Estimates for ideal, clean interfaces

ML-r²SCAN+rVV10 predicts that CuAu3(100) on Ba2OTe(001) (remark: this method failed a lab check: work of separation) has a W_sep of 0.89 J m⁻².
ML-r²SCAN+rVV10 predicts that Li2S(110) on LaScO3(100) has a W_sep of 1.27 J m⁻².
ML-r²SCAN+rVV10 gives VRh3(100) on K2Pt(111) (remark: this method failed a lab check: work of separation) a W_sep of 1.97 J m⁻².
ML-r²SCAN+rVV10 predicts that P63mc MoN(11-20) on I41/amd Mo2N(101) has a W_sep of 4.63 J m⁻².
ML-r²SCAN+rVV10 predicts that SmRh(111) on ThRh3(111) has a W_sep of 3.48 J m⁻².
ML-r²SCAN+rVV10 predicts that Fm-3m InTe(111) on P42/mnm CoGa3(111) has a W_sep of 1.35 J m⁻².
ML-r²SCAN+rVV10 predicts that Zr5Te6(11-20) on CuAlTe2(110) (remark: this method failed a lab check: work of separation) has a W_sep of 0.83 J m⁻².
ML-r²SCAN+rVV10 predicts that Fe3Al(100) on RuSe2(100) (remark: this method failed a lab check: work of separation) has a W_sep of 2.7 J m⁻².